Estimated by a model fitted to DFT

Task: estimate the surrogate r²SCAN+rVV10 result for the rhombohedral Ti₈C₅(0001)/cubic ZrO₂(111) interface (remark: this method failed a lab check: work of separation).
Answer: work of separation 3.84 J/m²

Task: estimate the surrogate r²SCAN+rVV10 result for the cubic NbO(100)/L10 NbIr(110) interface.
Answer: work of separation 4.43 J/m²

Task: estimate the surrogate r²SCAN+rVV10 result for the fcc Ag(110)/rock-salt HoAs(100) interface.
Answer: work of separation 1.39 J/m²

Q: What does surrogate r²SCAN+rVV10 give for a film of Co(0001) on α-cristobalite-type SiO₂(001) (remark: this method failed a lab check: a work of adhesion's change between two substrates)?
A: The work of separation is 2.03 J/m².

Task: estimate the surrogate r²SCAN+rVV10 result for P63/mmc Pt2B(0001) on I-42d AgGaS2(103) (remark: this method failed a lab check: work of separation).
Answer: work of separation 1.77 J/m²

Task: estimate the surrogate r²SCAN+rVV10 result for the monoclinic TaSb₂(001)/hexagonal Ti₃Se₄(101̄0) interface.
Answer: work of separation 2.31 J/m²

Task: estimate the surrogate r²SCAN+rVV10 result for the trigonal TiSe₂(0001)/hexagonal Ti₂AlC(0001) interface.
Answer: work of separation 2.9 J/m²

Task: estimate the surrogate r²SCAN+rVV10 result for Pm-3n V3Sn(110) on Pm-3n W(110).
Answer: work of separation 6.69 J/m²

Q: What does surrogate r²SCAN+rVV10 give for the tetragonal TiAlN₂(001) [rock salt (100)]/cubic SrTiO₃(100) interface (remark: this method failed a lab check: work of separation)?
A: The work of separation is 2.15 J/m².

Task: estimate the surrogate r²SCAN+rVV10 result for the c-BN(110)/tetragonal HfO₂(100) interface.
Answer: work of separation 2.41 J/m²

Task: estimate the surrogate r²SCAN+rVV10 result for the hexagonal NbN(101̄0)/tetragonal TiAl(001) interface.
Answer: work of separation 5.62 J/m²

Q: What does surrogate r²SCAN+rVV10 give for the rhombohedral RbSmSe₂(101̄4)/cubic K₂Pt(110) interface?
A: The work of separation is 0.54 J/m².